Rough figures, taken from calculations and perturbed at random

compound & case & method & remark & transition level below conduction band (0/-2) [eV] \\
\hline
hexagonal BN & complex formed by substitutional magnesium on the boron site and substitutional magnesium on the boron site & approximate hybrid DFT (HSE06) & Mg_B–Mg_B can rearrange into a lower defect & 2.65 \\